Machine-learning estimates, not calculations

β-silicon nitride, nearest-neighbor Ga$_\text{Si}$–Ti$_\text{Si}$ pair by surrogate HSE06 (remark: shallow levels aren't counted) => transition level above valence band (-1/-2) 4.27 eV
β-gallium(III) oxide in #12, nearest-neighbor In$_\text{Ga}$–Li$_\text{Ga}$ pair by ML-HSE06 (remark: shallow levels aren't counted) => transition level above valence band (-1/-2) 1.63 eV
aluminum nitride, nearest-neighbor Ga$_\text{Al}$–Mn$_\text{Al}$ pair by ML-estimated HSE06 (remark: shallow levels aren't counted) => transition level below conduction band (+2/+1) 4.92 eV
α-quartz silicon dioxide in #154, nearest-neighbor Be$_\text{Si}$–Y$_\text{Si}$ pair by estimated HSE06 => binding energy (positive if they attract) (Be_Si(0) + Y_Si(+1) → Be_Si–Y_Si(+1)) 2.89 eV
InGaZnO4 in P2/m, Nb on Zn's site next to a vacancy of O, an ordered alloy by estimated HSE06 => binding energy (positive if they attract) (Fermi level at mid-gap) -1.46 eV
gallium(III) arsenide, interstitial Mn diffusion, neutral charge state by ML-predicted r2SCAN => migration barrier 0.4 eV
silicon carbide in #216, O–vacancy pair moving on the Si sublattice, 3C, 2- charge state by surrogate r2SCAN => migration barrier 5.77 eV
diamond cubic Si in Fd-3m, Pt on Si's site next to interstitial Cu by ML-predicted HSE06 => binding energy (positive if they attract) (Pt_Si(0) + Cu_i(+1) → Pt_Si–Cu_i(+1)) 0.49 eV
alpha-aluminum oxide, nearest-neighbor Li$_\text{Al}$–Mn$_\text{Al}$ pair by ML-HSE06 (remark: shallow levels aren't counted) => transition level above valence band (-2/-3) 4.72 eV
aluminum arsenide, nearest-neighbor S$_\text{As}$–Vac$_\text{Al}$ pair by ML-HSE06 => binding energy (positive if they attract) (S_As(+1) + v_Al(-3) → S_As–v_Al(-2)) 1.73 eV
germania in #136, interstitial Mo diffusion, rutile, 4+ charge state by ML-r2SCAN => migration barrier 1.72 eV
monoclinic HfO2 in P21/c, Al on Hf's site next to As on O's site by ML-HSE06 (remark: shallow levels aren't counted) => transition level above valence band (+2/0) 2.77 eV
titanium in #194, F–vacancy pair moving on the Ti sublattice, hcp by ML-r2SCAN => migration barrier 1.21 eV
HZO in #7, nearest-neighbor Ag$_\text{Zr}$–As$_\text{Zr}$ pair, compositionally ordered alloy by estimated HSE06 (remark: shallow levels aren't counted) => transition level above valence band (-1/-2) 1.72 eV
zincblende SiGe, nearest-neighbor Cd$_\text{Ge}$–P$_\text{Si}$ pair, compositionally ordered alloy by ML-estimated HSE06 => binding energy (positive if they attract) (Cd_Ge(-1) + P_Si(+1) → Cd_Ge–P_Si(0)) 0.9 eV
bixbyite indium(III) oxide, nearest-neighbor C$_\text{O}$–Mn$_\text{In}$ pair by ML-predicted HSE06 => binding energy (positive if they attract) (C_O(+2) + Mn_In(0) → C_O–Mn_In(+2)) 1.08 eV